{"compound": "Al₀.₆₈₇₅Ga₀.₃₁₂₅As₀.₇₅P₀.₂₅/InGaP (In fraction 0.8125) heterojunction on a (001) In₀.₁₈₇₅Al₀.₈₁₂₅P substrate", "method": "ML-HSE06 + SOC", "remark": "this method failed a lab check", "barrier height for holes going from the first layer to the second layer [eV]": -0.2}